At the ML-r²SCAN level, La2Pd5Cu3 (Amm2) shows an imaginary part of the dielectric constant due to interband transitions at 1.5 eV of 25.8.
At the ML-r²SCAN level, CaRh2NbO6 (R-3) shows a ratio of bulk to shear moduli (K/G) of 2.59.